Estimates, from a fitted model

For each compound: ML-estimated room-temperature thermal conductivity [W/(m K)]; ML-estimated Debye temperature [K]; ML-estimated enthalpy of formation [eV/atom]
Li0.64InAg0.36Se2 [Pna21] = 1.17 205 -0.78
AgRuS2 = 5.2 232 -0.34
RbYSe2 = 2.42 236 -2.00
Sm3Ga5Te12 = 0.84 190 -0.90
Ag3Bi5Se3S6 = 0.441 173 -0.30
MnCd2GeO6 = 2.64 398 -1.70
CsYF4 = 1.89 259 -3.98
Zr0.8Hf0.2O1.2 [Fm-3m, No. 225] = 11.4 459 -3.13
NaBi(MoO4)2 = 1.40 302 -1.89
Li3NbTe3.7Se0.3 [P-43m, No. 215] = 1.79 131 -0.79
In7GeSnO8 = 3.07 301 -1.51
AgSe3 = 0.488 164 -0.01
Nd0.7Ni1.3Se2.3 = 1.47 257 -1.07
Ba0.88Cd0.12Se = 1.33 198 -2.13
Fe1.9Mg0.1SiO4 = 2.96 521 -2.24
ErFe2ClO4 = 5.1 380 -2.35
Lu0.6Tm1.4O3 = 6.8 383 -3.92
K5AuYb2 = 6.4 105 -0.11
Na8Sn5Se11 = 0.82 200 -0.88
Mn7GeO12 = 4.21 527 -2.03
Sc2Ge2O7 (scandium digermanate) [C2/m, No. 12] = 7.8 553 -2.87
BeSiP2 = 65 657 -0.50
Rb3VSe4 = 0.73 141 -1.16
KDyO2 = 5.1 395 -3.08